Throughout this document, values are a machine-learned model's estimates of what the named functional would produce, not calculations or measurements. Some random noise has been added.

Modelling the first-neighbour pair formed by substitutional S on the Si site and an interstitial vanadium atom in Si (Fd-3m) with ML-predicted HSE06, one finds that the association energy (energy released on pairing, with all species neutral) is 0.89 eV.
The ML-predicted HSE06 data give the neutral binding energy (referenced to the two isolated neutral defects, positive if pairing is favoured) for Pt on the Ge sublattice next to substitutional Mn on the Si site in SiGe, ordered as zinc blende (the real alloy is random) as 1.0 eV.
Going by ML-predicted r2SCAN+rVV10, the relaxed work of separation (cost per unit area of detaching the film, with the impurity on the more favourable face) for the Ga(010)/rutile-type TiO2(110) interface with F at a coverage of 0.33 ML (remark: this method failed a lab check: a work of adhesion's change between two substrates) should be 1.4 J/m².
Note that the ML-predicted HSE06 binding energy (neutral pair relative to its separate neutral parts, positive if bound) for the 1NN complex of the Mn_i defect with Ru at an interstitial site in bulk 2H-MoS2 is 1.7 eV.
The ML-predicted r2SCAN value of the interface segregation energy for Se occupying one Si site at the interface of Si(001) with an overlayer of Er2Pt (remark: an idealized interface) is about -3.4 eV.
For C on the O sublattice as a nearest neighbour of a vacancy left by a missing Hf atom in monoclinic HfO2 (remark: all defects neutral), the pair binding energy expected from ML-predicted HSE06 is 6.47 eV.
The film-substrate work of separation (including relaxation, with the impurity remaining on the surface where it is more stable) for scheelite-type SrMoO4(001) covered first with C at 11.5 atoms per nm² and then with Zn(0001) (remark: not checked against measurements), according to ML-predicted r2SCAN, is about 0.0 J/m2.
The entry for the Os(0001)/CaF2(111) (fluorite structure) interface with Mg at a dose of 6.7e14 cm^-2 (remark: not checked against measurements) records the ML-predicted r2SCAN relaxed work of separation (cost per unit area of detaching the film, with the impurity on the more favourable face) as about 1.0 J/m2.
When the Ni(001)-on-SrO(001) (rock salt structure) interface carrying 1/3 ML of S (remark: this method failed a lab check: a work of adhesion's change between two substrates) is treated with ML-predicted r2SCAN+rVV10, the work of separation (relaxed, with the impurity staying on whichever surface gives the lower energy) is 0.7 J/m2.
ML-predicted HSE06 puts the pair stabilization energy (energy saved by combining two neutral defects into a neutral complex) for the nearest-neighbour pair of a single Sc atom replacing B and Au substituting for B in cubic BN at 0.5 eV.
With exchange and correlation described by ML-predicted HSE06, the defect-pair binding energy (all species neutral, positive for attraction) for the In-on-Ge substitution adjacent to B on the Si sublattice in SiGe, ordered as zinc blende (the real alloy is random) is about 0.3 eV.
Note that the ML-predicted HSE06 pair binding energy (neutral charge states, negative if unbound) for Co at a site normally held by Zn in the first coordination shell of the La_Zn substitutional defect in ZnO (P63mc) is 0.81 eV.
At the ML-predicted HSE06 level, the binding energy for S occupying one N site and substitutional Pd on the B site on neighbouring sites in cubic BN (remark: all defects neutral) is 1.1 eV.
For a system consisting of a single Al atom replacing Si at the interface of Si(111) with an overlayer of Mg (remark: an idealized interface), the ML-predicted r2SCAN interfacial dopant segregation energy is about -1.4 eV.
Method: ML-predicted HSE06; property: trap binding energy (last interstitial only, all species neutral, positive if trapped); structure: interstitial C attached to the dopant-decorated vacancy BiV in germanium; value: about 3.89 eV.
